Machine-learning estimates, not calculations

With ML-estimated HSE06, we obtain for Ag on Si's site next to P on Si's site in silicon a binding energy with the Fermi level at the conduction band's bottom of 1.43 eV.

Calculations on a complex of a Na atom occupying a Ga site and substitutional Si on the Ga sublattice in β-Ga2O3 [C2/m] with surrogate HSE06 (remark: shallow levels aren't counted) yield a 0/-1 level relative to the VBM of 1.11 eV.

With ML-predicted HSE06, we obtain for the Re_Si-Zr_Si pair in beta-Si3N4 a reaction energy gain for Re_Si(-1) + Zr_Si(-1) → Re_Si–Zr_Si(-2) of 0.58 eV.

With ML-HSE06, we obtain for C substituting for O next to Li replacing an Al atom in alpha-Al2O3 [R-3c] a binding energy (positive if they attract) (C_O(+6) + Li_Al(-1) → C_O–Li_Al(+5)) of 4.95 eV.

With surrogate HSE06, we obtain for the O_i defect and one As atom in place of a host In atom side by side in c-In2O3 a binding energy (positive if they attract) (between neutral defects) of 1.89 eV.

With ML-predicted HSE06, we obtain for a complex of substitutional F on the C sublattice and Mg substituting for C in cubic diamond (C) a binding energy associated with F_C(+1) + Mg_C(0) → F_C–Mg_C(+1) of 5.98 eV.

With surrogate HSE06, we obtain for a Ta_Hf substitution next to an extra, interstitial Cu atom in polar orthorhombic HfO2 a binding energy of the -2 complex of 0.81 eV.

With estimated r2SCAN, we obtain for I on C moving with a neighbouring V_C carrying total charge -1 in SiC [F-43m] (3C) a long-range migration barrier of 4.85 eV.

With estimated r2SCAN, we obtain for P(i) [+1] in GaSb (zinc-blende) a migration barrier of 0.63 eV.

Calculations on interstitial Cr next to interstitial H in wurtzite AlN [P63mc] with ML-estimated HSE06 (remark: shallow levels aren't counted) yield a transition level below conduction band (+2/+1) of 3.58 eV.

Calculations on interstitial Fe atoms carrying total charge +3 in SnO (tetragonal) with ML-predicted r2SCAN yield a kinetic barrier to long-range diffusion of 0.76 eV.

With estimated r2SCAN, we obtain for Ti on interstitial sites, q = +2 in BeO [P63mc] (wurtzite) a migration barrier of 1.3 eV.

Calculations on As occupying one Ti site paired with Hf substituting for Sr at nearest-neighbour distance in tetragonal SrTiO3 with ML-predicted HSE06 (remark: shallow levels aren't counted) yield a transition level above valence band (+3/+1) of 2.92 eV.

Calculations on In substituting for Ge paired with La on the Ge site in germanium with ML-predicted HSE06 yield a binding energy (positive if they attract) (In_Ge(-1) + La_Ge(+1) + h⁺ → In_Ge–La_Ge(+1)) of 0.92 eV.

Calculations on Ca replacing a Zn atom paired with a F interstitial in crystalline InGaZnO4, with Ga and Zn ordered in rows with estimated HSE06 (remark: shallow levels aren't counted) yield a transition level below conduction band (+1/0) of 2.6 eV.

Calculations on a nearest-neighbor pair of an extra, interstitial C atom and substitutional Zn on the Ga sublattice in zinc-blende GaP with ML-predicted HSE06 yield a binding energy for all-neutral constituents of 1.43 eV.